At the ML-r²SCAN with HSE06 band edges level, a tungsten diboride contact to germanium(110) (remark: this method failed a lab check) shows an n-type SBH of 0.48 eV.
According to ML-r²SCAN with HSE06 band edges, a nickel triphosphide contact to AlGaN2(0001) (remark: this method failed a lab check) has an n-type SBH of 1.43 eV.